Surrogate-model predictions

| Crystal | Functional | Work of separation [J/m2] |
|---|---|---|
| Ta2N(11-2-1) [P-31m]/TaN(11-20) [P-62m] interface | surrogate r2SCAN+rVV10 | 4.05 |